Surrogate-model predictions

wurtzite BeO in P63mc, one Ga atom in place of a host Be atom and a single Be vacancy side by side; ML-predicted HSE06; complex binding energy with E_F at mid-gap: 1.55 eV